Machine-learning estimates, not calculations

ML-r²SCAN+rVV10 gives face-centered cubic Au (111) on a rhombohedral RbTmO<sub>2</sub> (0001) substrate (remark: this method failed a lab check: work of separation) a work of interfacial separation of 0.53 J m⁻². ML-r²SCAN+rVV10 gives Im-3m Li(100) on Fm-3m ScSe(100) a work of interfacial separation of 0.72 J m⁻². ML-r²SCAN+rVV10 predicts that tetragonal TaRu (110) on a cubic TmAu (110) substrate has a work of interfacial separation of 3.38 J m⁻². ML-r²SCAN+rVV10 predicts that cubic CuI (100) on a cubic BaSnO<sub>3</sub> (110) substrate has a work of interfacial separation of 0.74 J m⁻². ML-r²SCAN+rVV10 gives P63/mmc Hf(0001) on P213 PtAl(111) a work of interfacial separation of 4.46 J m⁻². ML-r²SCAN+rVV10 predicts that Fe2P-type Pd<sub>2</sub>Si (10-10) on a tetragonal BaAl<sub>2</sub>Te<sub>4</sub> (100) substrate (remark: this method failed a lab check: work of separation) has a work of interfacial separation of 0.76 J m⁻². ML-r²SCAN+rVV10 predicts that tetragonal TaO<sub>2</sub> (100) on an antifluorite Na<sub>2</sub>O (111) substrate (remark: this method failed a lab check: work of separation) has a work of interfacial separation of 0.43 J m⁻². ML-r²SCAN+rVV10 predicts that Pm-3m ScAl3(111) on P-3m1 Sc2C(0001) has a work of interfacial separation of 2.66 J m⁻². ML-r²SCAN+rVV10 gives Fddd TiSi2(010) on P-6m2 LiPd(0001) a work of interfacial separation of 3.38 J m⁻². ML-r²SCAN+rVV10 gives hexagonal WB<sub>2</sub> (0001) on a 3C-Ag (111) substrate a work of interfacial separation of 3.4 J m⁻². ML-r²SCAN+rVV10 predicts that C11b TaNi<sub>2</sub> (112) on an orthorhombic ScAlN<sub>2</sub> (010) [wurtzite (10-10)] substrate (remark: this method failed a lab check: work of separation) has a work of interfacial separation of 2.53 J m⁻². ML-r²SCAN+rVV10 gives cubic TbHg (111) on a TiAl3-type NbGa<sub>3</sub> (001) substrate a work of interfacial separation of 2.63 J m⁻².